Values estimated by a neural network for possibly hypothetical materials (not first-principles results)

According to ML-r2SCAN, Gd2S3 in P21/m (at 300 K) has a lattice thermal diffusivity αL of 1.59 mm²/s.

At the ML-r2SCAN+U level, orthorhombic SrMn2O4 in Pbcm (T = 300 K) shows a lattice thermal diffusivity αL of 2.49 mm²/s.

At the ML-r2SCAN level, Cs2NaInF6 in Fm-3m (at 300 K) shows a lattice thermal diffusivity αL of 0.72 mm²/s.

According to ML-r2SCAN+rVV10, tetragonal CaMnGe in P4/nmm (T = 300 K) has a lattice thermal diffusivity αL of 3.88 mm²/s.

According to ML-r2SCAN+U, orthorhombic Y6Ti3AlNO19 in Pmc21 (T = 300 K) has a lattice thermal diffusivity αL of 0.93 mm²/s.

At the ML-r2SCAN+rVV10 level, tetragonal Ra2OTe in P4/nmm (T = 300 K) shows a lattice thermal diffusivity αL of 2.12 mm²/s.

At the ML-r2SCAN level, orthorhombic YF3 in Pnma (T = 300 K) shows a lattice thermal diffusivity αL of 1.66 mm²/s.

At the ML-r2SCAN+rVV10 level, orthorhombic Ba3ScP3 in Pnma (T = 300 K) shows a lattice thermal diffusivity αL of 1.22 mm²/s.

According to ML-r2SCAN, triclinic AcB2O4Cl in P-1 (T = 300 K) has a lattice thermal diffusivity αL of 1.91 mm²/s.

At the ML-r2SCAN level, tetragonal Sr6Sm4Si3O20 in I4 (T = 300 K) shows a lattice thermal diffusivity αL of 0.48 mm²/s.

At the ML-r2SCAN level, NaCaAlO3 in P21/c (at 300 K) shows a lattice thermal diffusivity αL of 1.52 mm²/s.

According to ML-r2SCAN+U, orthorhombic Ca3In4O9 in Cmm2 (T = 300 K) has a lattice thermal diffusivity αL of 0.97 mm²/s.

According to ML-r2SCAN+rVV10, CaAgSb in P63/mmc (at 300 K) has a lattice thermal diffusivity αL of 0.79 mm²/s.

At the ML-r2SCAN+U level, triclinic CoP4O12 in P-1 (T = 300 K) shows a lattice thermal diffusivity αL of 1.17 mm²/s.

According to ML-r2SCAN+rVV10, triclinic ZnAl2TeSe3 in P1 (T = 300 K) has a lattice thermal diffusivity αL of 5.8 mm²/s.

According to ML-r2SCAN, tetragonal AgAlSiO4 in I-4 (T = 300 K) has a lattice thermal diffusivity αL of 1.82 mm²/s.

According to ML-r2SCAN, monoclinic SrSnGe2O6 in C2/c (T = 300 K) has a lattice thermal diffusivity αL of 0.90 mm²/s.

At the ML-r2SCAN level, KBaBiWO6 in F-43m (at 300 K) shows a lattice thermal diffusivity αL of 0.70 mm²/s.

According to ML-r2SCAN, monoclinic RaWSeO5F2 in P21/c (T = 300 K) has a lattice thermal diffusivity αL of 0.43 mm²/s.

According to ML-r2SCAN, triclinic Cs2K2LiV2AgSe8 in P-1 (T = 300 K) has a lattice thermal diffusivity αL of 0.280 mm²/s.

According to ML-r2SCAN, Nd3YO6 in I41/amd (at 300 K) has a lattice thermal diffusivity αL of 4.4 mm²/s.

According to ML-r2SCAN, TlCaSiO3(OH) in P212121 (at 300 K) has a lattice thermal diffusivity αL of 0.57 mm²/s.

At the ML-r2SCAN level, hexagonal Sc2CeO5 in P63/mmc (T = 300 K) shows a lattice thermal diffusivity αL of 2.43 mm²/s.

At the ML-r2SCAN level, tetragonal Sr4BiPO in I4mm (T = 300 K) shows a lattice thermal diffusivity αL of 1.10 mm²/s.